{"compound": "Sc3Zn5Ga2Pt5", "space_group": "R-3m", "method": "ML-r2SCAN", "ρλ product along the best axis [×10⁻¹⁶ Ω m²]": 12.8}
{"compound": "La4PtPSe2", "space_group": "P2/m", "method": "ML-r2SCAN+rVV10", "ρλ product along the best axis [×10⁻¹⁶ Ω m²]": 23.4}
{"compound": "Rh6NiAl", "space_group": "C2/m", "method": "ML-r2SCAN", "ρλ product along the best axis [×10⁻¹⁶ Ω m²]": 11.2}
{"compound": "Pt5MgBi", "space_group": "P4/mmm", "method": "ML-r2SCAN", "ρλ product along the best axis [×10⁻¹⁶ Ω m²]": 13.7}
{"compound": "Ti3Cu4Ga4", "space_group": "Immm", "method": "ML-r2SCAN", "ρλ product along the best axis [×10⁻¹⁶ Ω m²]": 15.2}
{"compound": "AuCo2As3", "space_group": "Imm2", "method": "ML-r2SCAN", "ρλ product along the best axis [×10⁻¹⁶ Ω m²]": 14.6}
{"compound": "Pd3CuS", "space_group": "P21", "method": "ML-r2SCAN", "ρλ product along the best axis [×10⁻¹⁶ Ω m²]": 16.0}
{"compound": "Ca2Mn3Ni2Ga", "space_group": "R-3m", "method": "ML-r2SCAN", "ρλ product along the best axis [×10⁻¹⁶ Ω m²]": 22.4}
{"compound": "ScMg2Pt", "space_group": "P4/mmm", "method": "ML-r2SCAN", "ρλ product along the best axis [×10⁻¹⁶ Ω m²]": 11.6}
{"compound": "ZrNiPt6", "space_group": "C2/m", "method": "ML-r2SCAN", "ρλ product along the best axis [×10⁻¹⁶ Ω m²]": 12.2}
{"compound": "Sc2CoPd2Zn2", "space_group": "C2/m", "method": "ML-r2SCAN", "ρλ product along the best axis [×10⁻¹⁶ Ω m²]": 15.2}
{"compound": "YFe2Te2", "space_group": "I4/mmm", "method": "ML-r2SCAN", "ρλ product along the best axis [×10⁻¹⁶ Ω m²]": 26.7}